Estimates, from a fitted model

ML-estimated volume per atom [Å^3]:
LaBiN$_4$, 15.2
GdMn$_7$O$_{12}$ (C2/m, monoclinic), 10.3
Cs$_4$Mo$_5$H$_4$Se$_2$O$_{23}$ (C2, monoclinic), 16.0
CoTeH5CN, 11.7
Na14ZnSn16, 31
ZrTe$_2$Br$_{12}$, 35
NaNdIn4S8, 22
CuV$_2$ZnO$_7$ (P2$_1$/c, monoclinic), 12.3
Cs2NiF4 (Pnma), 19.8
Rb$_2$V$_3$P$_4$O$_{21}$, 14.1
Sr$_3$Co$_2$O$_5$ (Immm, orthorhombic), 14.4
Ba$_2$SrAl$_2$N$_4$, 16.9
Dy3NiCl, 25
Ba$_2$TaN$_3$, 19.9
NaK2FeF6, 14.5
NdTaIrO$_6$, 12.9